In place of calculations or measurements, all entries below give a machine-learned model's estimate of what the named method would yield. Some random noise has been added.

The ML-DFT-HSE06 prediction for the binding energy (positive = bound) for neutral pair from neutral constituents of Cr on Sn's site next to Nb on Sn's site in rutile SnO2 (P42/mnm) is 2.08 eV.
We report the ML-DFT-r2SCAN interfacial dopant segregation energy for F at an interstitial site at the SiGe(001) face beneath a layer of Ti2AlC (remark: an idealized interface) as -1.69 eV.
In the case of Al at an interstitial site at the Si(111) face beneath a layer of Ti3Pt5 (remark: an idealized interface), the bulk-to-interface segregation energy from ML-DFT-r2SCAN is about -3.2 eV.
ML-DFT-HSE06 puts the pair binding strength (energy by which the neutral pair lies below its separate neutral constituents) for single-layer MoTe2 containing an added vanadium atom on top of the layer and B on the Te sublattice as nearest neighbours at 1.2 eV.
Checked the ML-DFT-HSE06 binding energy (neutral pair from neutral constituents, > 0 is attractive) for B_i-Nb_i in zinc-blende ZnS (F-43m, No. 216) and got about 3.49 eV.
Within ML-DFT-HSE06, the binding energy Eb for neutral defects (positive = bound) for Ba at a substitutional site adjacent to Ti in an interstitial position (Ba_Ge–Tiᵢ) in germanium comes to 2.4 eV.
As for Te on N's site next to interstitial Mn in beta-Si3N4 (P63/m), the E_bind for neutral defects (positive if bound) with ML-DFT-HSE06 comes out at 0.0 eV.
Using ML-DFT-HSE06, we find that the interstitial detachment energy (cost of moving the added interstitial far from the cluster, all species neutral) for Au at an interstitial site attached to a vacancy decorated with two Al on adjacent substitutional sites in diamond-cubic Ge (Fd-3m) is about 4.6 eV.
System: an Al substitutional on Ge paired with a Se substitutional on Ge in zinc-blende SiGe (#216, compositionally ordered alloy); functional: ML-DFT-HSE06; pair binding energy for neutral pair from neutral constituents (positive if bound): 1.50 eV.
For Fe at an interstitial site at the plane of contact between PtGe and Si(001) (remark: an idealized interface), the dopant segregation energy (positive if the dopant prefers the semiconductor interior to every interface site) at the ML-DFT-r2SCAN level of theory is -1.6 eV.
ML-DFT-HSE06 predicts the binding energy of the complex (isolated defects minus complex) for neutral pair from neutral constituents for a H dopant on a S site paired with an interstitial Ru atom in zinc-blende ZnS to be 3.1 eV.
Within ML-r2SCAN+rVV10, the work of separation (relaxed, with the impurity staying on whichever surface gives the lower energy) for B-terminated ReB2(0001) (rhenium diboride type) coated with Cu(111), with a sheet density of 1.4e15 B atoms per cm² at the boundary (remark: this method has passed no lab check, and failed one on pairs that react) comes to about 2.1 J/m2.
Checked the ML-r2SCAN+rVV10 impurity-modified work of separation for Ga(010) deposited over F at an areal density of 8.6 nm^-2 on TaB(111) (CrB type) (remark: this method has passed no lab check, and failed one on pairs that react) and got 1.3 J/m2.
ML-DFT-HSE06 | the defect in Si-I made by adding one Hf atom in an interstitial position to a vacancy with one Be on neighbouring lattice sites | trapping energy (energy released when the neutral cluster binds one more neutral interstitial) | about 4.0 eV
Based on ML-DFT-HSE06, the pair binding energy (neutral pair from neutral constituents, positive means attraction) for a complex of a vanadium-for-tin substitution and a zinc interstitial defect in rutile SnO2 is estimated at 0.8 eV.
At the ML-DFT-r2SCAN level, the interfacial segregation energy for the Pt2Ge (Fe2P type)/Ge(001) interface with a single Ti interstitial (remark: an idealized interface) is -2.77 eV.
